Approximate values from a learned model for materials that may not exist (not simulated directly):

We ran ML-r²SCAN+rVV10 on molybdenum disilicide-type WSi2(101) with a TiAl(101) overlayer (remark: this method failed a lab check) and found that its ideal work of separation is 3.6 J/m^2.